Surrogate-model predictions for known or invented materials (not simulated directly).

With ML-r2SCAN+rVV10, we obtain for a Ru(0001) coating on MoB2(10−14) a metal–substrate distance of 1.86 angstrom.
Calculations on a Pt3Sn(111) coating on CaMoO4(001) with ML-r2SCAN+rVV10 yield a metal–substrate distance of 2.35 angstrom.
With ML-r2SCAN+rVV10, we obtain for an Ir(001) coating on Si-terminated CoSi(111) a metal–substrate distance of 1.34 angstrom.
With ML-r2SCAN+rVV10, we obtain for a Ca(111) coating on CoSi2(111) a metal–substrate distance of 2.02 angstrom.
With ML-r2SCAN+rVV10, we obtain for a K(110) coating on ε-TaN-structured TaN(10−11) a metal–substrate distance of 1.99 angstrom.
With ML-r2SCAN+rVV10, we obtain for a NiAl(110) coating on PtCoO2(01−12) a metal–substrate distance of 1.68 angstrom.
With ML-r2SCAN+rVV10, we obtain for Al(111) on SnO2-ended BaSnO3(001) (cubic perovskite structure) a metal–substrate distance of 1.85 angstrom.
Calculations on an Au(001) coating on TiB(210) with ML-r2SCAN+rVV10 yield a metal–substrate distance of 1.72 angstrom.
Calculations on NiAl(110) on PtSi(210) (MnP structure) with ML-r2SCAN+rVV10 yield a metal–substrate distance of 1.72 angstrom.
Calculations on a Rh(001) coating on TaB(111) with ML-r2SCAN+rVV10 yield a metal–substrate distance of 1.64 angstrom.
Calculations on a Cu(111) coating on GaPO4(01−12) with ML-r2SCAN+rVV10 yield a metal–substrate distance of 1.75 angstrom.
Calculations on a Fe(110) coating on SrVO3(110) with ML-r2SCAN+rVV10 yield a metal–substrate distance of 1.27 angstrom.